Neural-network predictions for materials that may not exist (not first-principles results).

[ML-r2SCAN meta-GGA] Sn₃GaZr₅ in P6₃/mcm, Ga and Sn on each other's sites, charge: 0: energy to exchange two nearby atoms = 1.01 eV
[ML-r2SCAN meta-GGA] SnBaSi₃O₉ in Cmcm, Si and Sn on each other's sites, charge: 0: energy to exchange two nearby atoms = 2.43 eV
[ML-r2SCAN meta-GGA] AlY₃N in Pm3̄m, Al and Y on each other's sites, charge: 0: energy to exchange two nearby atoms = 4.97 eV
[ML-r2SCAN meta-GGA] InCo in P2₁3, In and Co on each other's sites, charge: 0: energy to exchange two nearby atoms = 1.07 eV
[ML-r2SCAN meta-GGA] strontium oxide in I4/mcm, Sr and O on each other's sites, charge: 0: energy to exchange two nearby atoms = 10.70 eV
[ML-r2SCAN meta-GGA] HfInAuO₅ in P2₁, Au and Hf on each other's sites, charge: 0: energy to exchange two nearby atoms = 2.33 eV
[ML-r2SCAN meta-GGA] Pt₉Cr₂Mo in Ibca, Pt and Mo on each other's sites, charge: 0: energy to exchange two nearby atoms = 0.52 eV
[ML-r2SCAN meta-GGA] neodymium heptatantalate in P6̄c2, Ta and Nd on each other's sites, charge: 0: energy to exchange two nearby atoms = 3.14 eV
[ML-r2SCAN+U] TiSiP₂TeO₁₂ in P1̄, Ti and Si on each other's sites, charge: 0: energy to exchange two nearby atoms = 0.20 eV
[ML-r2SCAN meta-GGA] VO₂F·H₂O in Pc, H and O on each other's sites, charge: 0: energy to exchange two nearby atoms = 2.14 eV
[ML-r2SCAN meta-GGA] scandium niobate in Cc, Sc and Nb on each other's sites, charge: 0: energy to exchange two nearby atoms = 0.58 eV
[ML-r2SCAN+rVV10] ordered Mg₀.₈Zn₀.₂Te in R3m, Mg and Zn on each other's sites, charge: 0: energy to exchange two nearby atoms = -0.16 eV